Output of a DFT surrogate for possibly hypothetical materials (not first-principles results).

- V15MoFe4 in P4/mmm: ML-r2SCAN ρ(300 K) 19 micro-ohm cm
- Fd-3m Ge(110) on I4/mmm Ca4As2O(001): ML-r2SCAN+rVV10 with HSE06 band edges valence band lineup (Ge measured from Ca4As2O) 1.0 eV
- NaAl(TiO3)(OH)2 in Imma: ML-r2SCAN effective mass (holes) 2.7 m_0
- β-AlIn0.25Ga0.75O3/β-Al1.5In0.25Ga0.25O3 heterojunction, pseudomorphic on β-AlIn0.25Ga0.75O3(010): an ML model of a dielectric-dependent hybrid with spin–orbit coupling (remark: this method failed a lab check) valence band lineup (β-AlIn0.25Ga0.75O3 measured from β-Al1.5In0.25Ga0.25O3) 0.1 eV
- Sr2CaAs2 in Cmc2_1, As interstitial (As_i): ML-HSE06 (remark: further charges may be stable) (+1/0) charge transition level above the VBM 0.7 eV
- Sr3AlP3 in P-1: ML-HSE06 estimated E_gap 1.9 eV
- amorphous Ge37Si21Sb3Te26S13: ML-r2SCAN+D3 (remark: a learned potential made the glass) ΔE_f 0.0 eV per atom
- Y2TiO5 in Pnma, H at an interstitial site (H_i), defect formation energy minimized over growth conditions: ML-r2SCAN with HSE06 band edges (remark: further charges may be stable) formation energy with the Fermi level at midgap 0.6 eV
- Ba9Sr5Te8Se6 in P1: ML-r2SCAN+rVV10 bulk modulus K 36 GPa
- Na0.5Ag0.5NbO3/KTa0.25Sb0.75O3 heterojunction, pseudomorphic on NdGaO3(001): an ML model of a dielectric-dependent hybrid with spin–orbit coupling (remark: this method failed a lab check) conduction band lineup (KTa0.25Sb0.75O3 measured from Na0.5Ag0.5NbO3) -0.1 eV
- SrY2S4 in Pnma, Zr on Y's site: ML-DD-RSH-CAM (remark: further charges may be stable) (+1/0) charge transition level above the VBM 2.7 eV
- C8H10K2O10 (001) surface in P2_1/c: ML-r2SCAN surface energy per unit area 0.2 J/m²
- CdZnS2 in R3m: ML-r2SCAN effective mass (holes) 0.9 m_0
- cubic CeO2(111) on a tetragonal InGaAs2(100) [zincblende (110)] substrate: ML-r2SCAN+rVV10 (remark: this method failed a lab check) interfacial work of separation 0.9 J/m²
- CdSiAsP (20-1) surface in Cc: ML-r2SCAN valence band maximum below the vacuum level 5.3 eV
- cubic SiC2N4(111) grown on t-ZrO2(001): ML-r2SCAN+rVV10 with HSE06 band edges valence band lineup (SiC2N4 measured from ZrO2) 1.5 eV